Estimated by a model fitted to DFT

Ru2Si(001) [Pnma] on top of Ru4Si3(001) [Pnma] by ML-predicted r2SCAN+rVV10 → ideal work of separation (W_sep) 5.5 J m⁻²
Hf(0001) [P6_3/mmc] on top of Pd3B(010) [Pnma] by ML-predicted r2SCAN+rVV10 → ideal work of separation (W_sep) 4.4 J m⁻²
Mo3Si(100) [Pm-3n] on top of SiC2N4(100) [Pn-3m] by ML-predicted r2SCAN+rVV10 (remark: this method failed a lab check: work of separation) → ideal work of separation (W_sep) 2 J m⁻²
CoGe(100) [C2/m] on top of RhTe(10-11) [P6_3/mmc] by ML-predicted r2SCAN+rVV10 → ideal work of separation (W_sep) 2.2 J m⁻²
WC(10-11) [P-6m2] on top of Cu3Sn(001) [Pmmn] by ML-predicted r2SCAN+rVV10 → ideal work of separation (W_sep) 2.9 J m⁻²
CdTe(110) [F-43m] on top of Ca3SiO(100) [Pnma] by ML-predicted r2SCAN+rVV10 → ideal work of separation (W_sep) 1.3 J m⁻²
V3B2(110) [P4/mbm] on top of CdSe(10-10) [P6_3mc] by ML-predicted r2SCAN+rVV10 (remark: this method failed a lab check: work of separation) → ideal work of separation (W_sep) 2.4 J m⁻²
NiMnSb(100) [F-43m] on top of RbMnF3(100) [Pm-3m] by ML-predicted r2SCAN+rVV10 (remark: this method failed a lab check: work of separation) → ideal work of separation (W_sep) 1.3 J m⁻²
Fe(110) [Im-3m] on top of Nb2C(100) [Pnma] by ML-predicted r2SCAN+rVV10 → ideal work of separation (W_sep) 3.4 J m⁻²
R-3m CaGa2As2(10-14) on I4/mcm CsN3(112) by ML-predicted r2SCAN+rVV10 → ideal work of separation (W_sep) 0.5 J m⁻²
LuIr2(111) [Fd-3m] on top of RbAlF4(100) [P4/mbm] by ML-predicted r2SCAN+rVV10 (remark: this method failed a lab check: work of separation) → ideal work of separation (W_sep) 0.9 J m⁻²
Pm-3m PdCu3(110) on Pa-3 PdSb2(110) by ML-predicted r2SCAN+rVV10 → ideal work of separation (W_sep) 3 J m⁻²
P63/mmc Ti2AlN(0001) on Pm-3m YPt3(111) by ML-predicted r2SCAN+rVV10 → ideal work of separation (W_sep) 5.3 J m⁻²
V3Sb(100) [Pm-3n] on top of AlF3(10-14) [R-3c] by ML-predicted r2SCAN+rVV10 (remark: this method failed a lab check: work of separation) → ideal work of separation (W_sep) 0.8 J m⁻²
NbPd3(101) [I4/mmm] on top of LaSeF(0001) [P6_3/mmc] by ML-predicted r2SCAN+rVV10 (remark: this method failed a lab check: work of separation) → ideal work of separation (W_sep) 1.2 J m⁻²
VIr3(110) [Pm-3m] on top of PdSb2(110) [Pa-3] by ML-predicted r2SCAN+rVV10 → ideal work of separation (W_sep) 4 J m⁻²
ZrGe2(010) [Cmcm] on top of CoSn2(110) [I4/mcm] by ML-predicted r2SCAN+rVV10 → ideal work of separation (W_sep) 2.1 J m⁻²
BaSnO3(100) [Pm-3m] on top of InPS4(100) [I-4] by ML-predicted r2SCAN+rVV10 → ideal work of separation (W_sep) 0.3 J m⁻²
BiTi8O7(010) [Cmmm] on top of Ca2Si(001) [Pnma] by ML-predicted r2SCAN+rVV10 (remark: this method failed a lab check: work of separation) → ideal work of separation (W_sep) 1.6 J m⁻²
TiSi2(021) [Cmcm] on top of MoB2(01-12) [R-3m] by ML-predicted r2SCAN+rVV10 → ideal work of separation (W_sep) 2.9 J m⁻²
Pd(001) on Ni2B(112) (CuAl2 structure) by ML-predicted r2SCAN+rVV10 (remark: this method has passed no lab check, and failed one on pairs that react) → separation work 3.9 J m⁻²
MoS2(0001) [R3m] on top of ZnGeAs2(100) [I-42d] by ML-predicted r2SCAN+rVV10 → ideal work of separation (W_sep) 0.2 J m⁻²
ZrIr3(100) [Pm-3m] on top of Bi2MoO6(110) [Pca2_1] by ML-predicted r2SCAN+rVV10 (remark: this method failed a lab check: work of separation) → ideal work of separation (W_sep) 2.1 J m⁻²
TaN(11-20) [P-6m2] on top of Sc2C(0001) [P-3m1] by ML-predicted r2SCAN+rVV10 → ideal work of separation (W_sep) 3.3 J m⁻²